Predictions of a model fitted to DFT for real and hypothetical materials (not first-principles results).

Crystal & Theory & Result \\
\hline
P-4m2 InGaAs2(100) [zincblende (110)]/I-42d CuInS2(110) heterojunction, fit 2 & ML-r²SCAN+rVV10 with HSE06 band edges & conduction-band edge of InGaAs2 above that of CuInS2 -0.11 eV \\
Pna21 ZnGeN2(010) on P-3m1 Mg3Nb6O11(0001) & ML-r²SCAN+rVV10 with HSE06 band edges & conduction-band edge of ZnGeN2 above that of Mg3Nb6O11 0.34 eV \\
C2 BaTi2O5(10-1)/Pm-3m SrGeO3(100) heterojunction, fit 2 & ML-r²SCAN+rVV10 with HSE06 band edges & conduction-band edge of BaTi2O5 above that of SrGeO3 1.41 eV \\
I4/mmm La2O2Te(103) on Pbcn MgTe2O5(110) & ML-r²SCAN+rVV10 with HSE06 band edges & conduction-band edge of La2O2Te above that of MgTe2O5 0.59 eV \\